Estimated by a model fitted to DFT

Q: What does ML-estimated r²SCAN+rVV10 give for Pm-3m SrHg(100) on R-3m Ba3As2O8(01-12) (remark: this method failed a lab check: work of separation)?
A: The interfacial work of separation is 0.86 J m-2.

Q: What does ML-estimated r²SCAN+rVV10 give for P42/mnm MgF2(110) on P-4m2 InGaSb2(100) [zincblende (110)]?
A: The interfacial work of separation is 0.55 J m-2.

Task: estimate the ML-estimated r²SCAN+rVV10 result for NdPt2(100) on top of SnSe2(0001) (remark: this method failed a lab check: work of separation).
Answer: interfacial work of separation 1.97 J m-2

Task: estimate the ML-estimated r²SCAN+rVV10 result for hexagonal YSi2(11-20) on top of hexagonal NbN(10-10).
Answer: interfacial work of separation 1.65 J m-2

Task: estimate the ML-estimated r²SCAN+rVV10 result for Ti5Al2C3(0001) on top of Sc5Si3(0001).
Answer: interfacial work of separation 3.6 J m-2

Q: What does ML-estimated r²SCAN+rVV10 give for Pt2Te3(0001) on top of ScAl3(111)?
A: The interfacial work of separation is 0.99 J m-2.

Task: estimate the ML-estimated r²SCAN+rVV10 result for MgAg(111) on top of BaSrTi2O6(110) [perovskite (100)] (remark: this method failed a lab check: work of separation).
Answer: interfacial work of separation 1.77 J m-2

Task: estimate the ML-estimated r²SCAN+rVV10 result for Gd2BiO2(001) on top of AlInN2(010) [wurtzite (10-10)] (remark: this method failed a lab check: work of separation).
Answer: interfacial work of separation 2.28 J m-2

Q: What does ML-estimated r²SCAN+rVV10 give for Mn3Ga(001) on top of Ni2Si(001)?
A: The interfacial work of separation is 3.92 J m-2.

Task: estimate the ML-estimated r²SCAN+rVV10 result for Ca(111) on CaO(110) (rock salt structure) (remark: this method failed a lab check: a work of adhesion's change between two substrates).
Answer: interfacial work of separation 1.29 J m-2

Q: What does ML-estimated r²SCAN+rVV10 give for CoAl(110) on top of Nb2C(01−12) (remark: this method has passed no lab check, and failed one on pairs that react)?
A: The interfacial work of separation is 3.33 J m-2.

Q: What does ML-estimated r²SCAN+rVV10 give for GaS(0001) on top of CsBr(100)?
A: The interfacial work of separation is 0.15 J m-2.

Q: What does ML-estimated r²SCAN+rVV10 give for Pd2Si(10-10) on top of Li(110)?
A: The interfacial work of separation is 2.35 J m-2.

Q: What does ML-estimated r²SCAN+rVV10 give for Fd-3m MgCu2(111) on P3121 Se(10-10) (remark: this method failed a lab check: work of separation)?
A: The interfacial work of separation is 2.31 J m-2.

Task: estimate the ML-estimated r²SCAN+rVV10 result for P63/mmc Ti2InN(10-10) on Immm Na2PtO2(001) (remark: this method failed a lab check: work of separation).
Answer: interfacial work of separation 0.42 J m-2

Task: estimate the ML-estimated r²SCAN+rVV10 result for V(110) on top of NbSe3(001).
Answer: interfacial work of separation 3.41 J m-2

Task: estimate the ML-estimated r²SCAN+rVV10 result for SnO2(100) on top of Li3Sb(111).
Answer: interfacial work of separation 1.36 J m-2

Q: What does ML-estimated r²SCAN+rVV10 give for SrZrN2(10-14) on top of RuSi(110)?
A: The interfacial work of separation is 1.86 J m-2.

Q: What does ML-estimated r²SCAN+rVV10 give for FeCo(110) on top of cubic CdSe(100) (remark: this method failed a lab check: work of separation)?
A: The interfacial work of separation is 1.86 J m-2.

Q: What does ML-estimated r²SCAN+rVV10 give for TbPO4(100) on top of GeSe(100)?
A: The interfacial work of separation is 0.34 J m-2.

Task: estimate the ML-estimated r²SCAN+rVV10 result for Ir(001) on HfC(110) (rock salt structure) (remark: this method has passed no lab check, and failed one on pairs that react).
Answer: interfacial work of separation 5.51 J m-2

Task: estimate the ML-estimated r²SCAN+rVV10 result for VB2(10-12) on top of Cu2CdSnTe4(001) (remark: this method failed a lab check: work of separation).
Answer: interfacial work of separation 2.07 J m-2

Q: What does ML-estimated r²SCAN+rVV10 give for Mo(111) on top of InF3(0001) (remark: this method failed a lab check: work of separation)?
A: The interfacial work of separation is 1.58 J m-2.

Q: What does ML-estimated r²SCAN+rVV10 give for MoSi2(001) on top of BiOBr(001) (remark: this method failed a lab check: work of separation)?
A: The interfacial work of separation is 0.39 J m-2.